Surrogate-model predictions

When zinc incorporated on the titanium sublattice neighboring germanium incorporated on the titanium sublattice in rutile titanium(IV) oxide in P42/mnm, #136 is calculated with ML-predicted HSE06, the binding energy (positive if they attract) (Ge_Ti(0) + Zn_Ti(-2) → Ge_Ti–Zn_Ti(-2)) is -0.01 eV.
We ran surrogate HSE06 on interstitial F next to interstitial vanadium (V, which isn't a vacancy) in diamond cubic Si in Fd-3m (remark: shallow levels aren't counted) and found that its transition level above valence band (+2/+1) is 0.05 eV.
We ran ML-estimated HSE06 on molybdenum incorporated on the gallium sublattice neighboring copper incorporated on the gallium sublattice in beta-gallium sesquioxide (remark: shallow levels aren't counted) and found that its transition level above valence band (+3/+2) is 0.72 eV.
When an interstitial manganese atom neighboring an interstitial iron atom in h-boron nitride is calculated with ML-predicted HSE06, the binding energy (positive if they attract) (Fe_i(0) + Mn_i(+1) → Fe_i–Mn_i(+1)) is 1.24 eV.